formula  method  remark  conduction band offset Ec(second layer) − Ec(first layer) [eV]
In0.875Ga0.125As/In0.625Al0.375As on GaAs0.6875Sb0.3125(001)  ML-HSE06 + spin-orbit coupling  this method failed a lab check  0.52
Al0.6875Ga0.3125As0.6875P0.3125/In0.125Al0.6875Ga0.1875As0.75Sb0.25, strained to InP (001)  ML-HSE06 + spin-orbit coupling  this method failed a lab check  0.34
Si1−xGex (x = 0.90625)/Si, strained to Si0.875Ge0.125 (001)  ML-HSE06 + spin-orbit coupling  this method failed a lab check  -0.42
In0.4375Ga0.5625As/In0.5Al0.5As0.875Sb0.125 on AlSb(001)  ML-HSE06 + spin-orbit coupling  this method failed a lab check  0.54
In0.1875Al0.0625Ga0.75As/AlxGa1−xSb (x = 0.125), strained to In0.9375Al0.0625As (001)  ML-HSE06 + spin-orbit coupling  this method failed a lab check  0.84
InxAl1−xN (x = 0.125)/In0.25Al0.375Ga0.375N, strained to GaN (0001)  ML-HSE06 + spin-orbit coupling  this method failed a lab check  -0.91
InxAl1−xAs (x = 0.1875)/Ge1−xSnx (x = 0.0625), strained to Ge (110)  ML-HSE06 + spin-orbit coupling  this method failed a lab check  -0.14
Al0.5625Ga0.4375Sb/Hg0.375Cd0.625S0.6875Te0.3125 on GaSb(001)  ML-HSE06 + spin-orbit coupling  this method failed a lab check  -1.26
Si1−xGex (x = 0.5)/Si0.4375Ge0.4375Sn0.125, strained to Si0.25Ge0.75 (001)  ML-HSE06 + spin-orbit coupling  this method failed a lab check  0.15
CdSe/HgxMg1−xSe (x = 0.3125), strained to GaAs0.5Sb0.5 (001)  ML-HSE06 + spin-orbit coupling  this method failed a lab check  0.31
In0.375Ga0.625As0.875P0.125/In0.375Al0.3125Ga0.3125As, strained to GaAs (110)  ML-HSE06 + spin-orbit coupling  this method failed a lab check  0.22
Al0.5625Ga0.4375As0.8125P0.1875/Al0.4375Ga0.5625As0.0625Sb0.9375, strained to AlAs0.6875Sb0.3125 (001)  ML-HSE06 + spin-orbit coupling  this method failed a lab check  0.23
MgS0.4375Te0.5625/Cd0.625Mg0.375S0.6875Se0.25Te0.0625 on Zn0.25Cd0.75Se(001)  ML-HSE06 + spin-orbit coupling  this method failed a lab check  -1.08
InxAl1−xAs (x = 0.625)/In0.3125Al0.4375Ga0.25As0.625P0.375, strained to GaAs (001)  ML-HSE06 + spin-orbit coupling  this method failed a lab check  0.36
ZnxMg1−xS (x = 0.1875)/AlAs1−xPx (x = 0.25), strained to GaAs (001)  ML-HSE06 + spin-orbit coupling  this method failed a lab check  -0.25
Zn0.5625Mg0.4375S/Zn0.3125Mg0.6875S0.875Se0.125 on GaAs(110)  ML-HSE06 + spin-orbit coupling  this method failed a lab check  0.13
CdSe/CdS1−xSex (x = 0.375), strained to InP (110)  ML-HSE06 + spin-orbit coupling  this method failed a lab check  0.04
Zn0.625Mg0.375S0.6875Te0.3125/ZnS0.5Te0.5 on ZnSe(001)  ML-HSE06 + spin-orbit coupling  this method failed a lab check  0.18
AlxGa1−xAs (x = 0.875)/In0.6875Al0.1875Ga0.125P, strained to GaAs (001)  ML-HSE06 + spin-orbit coupling  this method failed a lab check  -0.05
Al0.625Ga0.375As/AlAs0.75P0.25 on InP(001)  ML-HSE06 + spin-orbit coupling  this method failed a lab check  -0.25
Ge/In0.8125Al0.0625Ga0.125P, strained to GaP (001)  ML-HSE06 + spin-orbit coupling  this method failed a lab check  -0.08
Ge/Si1−xGex (x = 0.5), strained to Si0.75Ge0.25 (001)  ML-HSE06 + spin-orbit coupling  this method failed a lab check  -0.21
Al0.75Ga0.25As/In0.3125Al0.5Ga0.1875P on GaAs(001)  ML-HSE06 + spin-orbit coupling  this method failed a lab check  -0.19
InP/Al0.375Ga0.625As0.9375Sb0.0625, strained to GaAs (110)  ML-HSE06 + spin-orbit coupling  this method failed a lab check  0.42
In0.3125Al0.125Ga0.5625P0.6875Sb0.3125/In0.8125Al0.1875P0.75Sb0.25, strained to GaAs (001)  ML-HSE06 + spin-orbit coupling  this method failed a lab check  -0.30
AlAs1−xPx (x = 0.5)/Zn0.375Cd0.625S0.3125Se0.6875, strained to AlAs (001)  ML-HSE06 + spin-orbit coupling  this method failed a lab check  -0.45
Hg0.125Zn0.6875Cd0.1875S/Ge on AlAs0.5P0.5(001)  ML-HSE06 + spin-orbit coupling  this method failed a lab check  0.22
CdS0.375Te0.625/Hg0.6875Cd0.3125Te on CdTe(001)  ML-HSE06 + spin-orbit coupling  this method failed a lab check  -0.54
Si1−xGex (x = 0.46875)/AlxGa1−xAs (x = 0.8125), strained to GaAs (001)  ML-HSE06 + spin-orbit coupling  this method failed a lab check  0.35
Hg0.375Cd0.5Mg0.125S0.1875Se0.25Te0.5625/ZnxMg1−xTe (x = 0.5), strained to InAs (001)  ML-HSE06 + spin-orbit coupling  this method failed a lab check  1.49
In0.125Al0.75Ga0.125N/InxGa1−xN (x = 0.25), strained to MgO (0001)  ML-HSE06 + spin-orbit coupling  this method failed a lab check  -1.09
Ge1−xSnx (x = 0.03125)/ZnS1−xSex (x = 0.25), strained to Zn0.9375Cd0.0625S (110)  ML-HSE06 + spin-orbit coupling  this method failed a lab check  0.51